Output of a DFT surrogate (not simulated directly).

[ML-r2SCAN] SnNb₈Ta₁₂C₁₁ (C2/m): bulk resistivity at room temperature = 39.3 μΩ-cm
[ML-PBEsol] FeMn₃Ge₅Te₄Se₆ (P3̄m1): bulk resistivity at room temperature = 136 μΩ-cm
[ML-r2SCAN] GeW₂O₆ (P2₁/m): bulk resistivity at room temperature = 43.0 μΩ-cm
[ML-r2SCAN] Pt₃PdCu₂Fe₆ (P4/mmm): bulk resistivity at room temperature = 6.4 μΩ-cm
[ML-r2SCAN] Ag₃Pd₂Hf (P4/nmm): bulk resistivity at room temperature = 14.1 μΩ-cm
[ML-r2SCAN] Ag₂SmNaP₂ (P3̄m1): bulk resistivity at room temperature = 58 μΩ-cm
[ML-r2SCAN] MgSc (Fm3̄m): bulk resistivity at room temperature = 27.3 μΩ-cm
[ML-r2SCAN] Au₂₄Ni₃₆N₅ (Cmcm): bulk resistivity at room temperature = 26.7 μΩ-cm
[ML-r2SCAN] Ga₃S₄ (Fd3̄m): bulk resistivity at room temperature = 98 μΩ-cm
[ML-r2SCAN] Y₅Ce₃Ca₂H₂₀ (P4̄2c): bulk resistivity at room temperature = 68 μΩ-cm
[ML-r2SCAN] IrNi₃USe (R3m): bulk resistivity at room temperature = 99 μΩ-cm
[ML-r2SCAN] Hf7TiMo24C32 (R-3): bulk resistivity at room temperature = 89 μΩ-cm